Machine-learning estimates for possibly hypothetical materials (not first-principles results)

crystal, functional, grain-boundary segregation free energy ΔG_seg [eV]
solid solution of potassium in tungsten at a temperature of 800 K, ML-r2SCAN meta-GGA, -2.7
C in Ru at 750 K, ML-r2SCAN meta-GGA, -1.1
Ba in Au at 750 K, ML-r2SCAN meta-GGA, -1.6
H in Ag at 600 K, ML-r2SCAN meta-GGA, 0.0
solid solution of palladium in rhodium at a temperature of 600 K, ML-r2SCAN meta-GGA, -0.2
I impurity in HCP Co at T = 600 K, ML-r2SCAN meta-GGA, -1.2
In in Ir at 750 K, ML-r2SCAN meta-GGA, -0.8
solid solution of gallium in ruthenium at a temperature of 650 K, ML-r2SCAN meta-GGA, -0.5